Values estimated by a neural network for real and hypothetical materials:

According to ML-DFT (r2SCAN), Ba2PbO4 (Pbam) has a predicted minimum direct energy gap of 1.8 eV.

According to ML-hybrid DFT (HSE06), KIn(SH)4 (No. 75) has a predicted minimum direct energy gap of 3.9 eV.

According to ML-DFT (r2SCAN), Ti2SnO6 (P42/mnm) has a predicted minimum direct energy gap of 2.2 eV.

At the ML-hybrid DFT (HSE06) level, RaZnO2 (Pmmn) shows a predicted minimum direct energy gap of 3.3 eV.

At the ML-hybrid DFT (HSE06) level, La3Al5HfO14 (No. 150) shows a predicted minimum direct energy gap of 6.4 eV.

According to ML-HSEsol, Li2Mn3Br8 (No. 12) has a predicted minimum direct energy gap of 4.7 eV.

According to ML-DFT (r2SCAN), Sr2Y2O5 (No. 12) has a predicted minimum direct energy gap of 4.1 eV.

At the ML-hybrid DFT (HSE06) level, Ba2OSe (No. 59) shows a predicted minimum direct energy gap of 2.9 eV.

According to ML-r2SCAN+rVV10, RbAsO2 (Pbcm) has a predicted minimum direct energy gap of 4.2 eV.

According to ML-HSE06+D3, ordered Ba2.5Sr2.5P2S2 (No. 64) has a predicted minimum direct energy gap of 1.7 eV.

At the ML-DFT (r2SCAN) level, K2Fe3Si7Ag3O21 (P21) shows a predicted minimum direct energy gap of 1.7 eV.

At the ML-r2SCAN+U level, Sn2FeWO6 (No. 1) shows a predicted minimum direct energy gap of 1.6 eV.

At the ML-hybrid DFT (HSE06) level, Nd3BTe6 (No. 36) (remark: 4f levels left out) shows a predicted minimum direct energy gap of 1.3 eV.

At the ML-r2SCAN+U level, Sn3O2(BO3) (P21/c) shows a predicted minimum direct energy gap of 2.2 eV.

At the ML-HSE06+D3 level, SbMo2TcS8 (No. 63) shows a predicted minimum direct energy gap of 1.2 eV.

According to ML-HSE06+D3, GaSnS3 (P-3m1) has a predicted minimum direct energy gap of 1.7 eV.

At the ML-hybrid DFT (HSE06) level, BeMnO3 (P-1) shows a predicted minimum direct energy gap of 3.0 eV.

At the ML-hybrid DFT (HSE06) level, Ge3H10NCl (No. 11) shows a predicted minimum direct energy gap of 5.5 eV.

According to ML-DFT (r2SCAN), Sr2LaGa11O20 (Cm) has a predicted minimum direct energy gap of 3.5 eV.

At the ML-hybrid DFT (HSE06) level, Ti3Pt2CuInSn2 (No. 44) shows a predicted minimum direct energy gap of 1.1 eV.

At the ML-DFT (r2SCAN) level, ZnMnF4 (No. 9) shows a predicted minimum direct energy gap of 2.8 eV.

According to ML-r2SCAN+U, Ca2CrVO6 (No. 225) has a predicted minimum direct energy gap of 0.9 eV.

At the ML-hybrid DFT (HSE06) level, TlCu15Mo8O32 (No. 5) shows a predicted minimum direct energy gap of 2.4 eV.

According to ML-hybrid DFT (HSE06), Na2LiYH6 (No. 225) has a predicted minimum direct energy gap of 3.9 eV.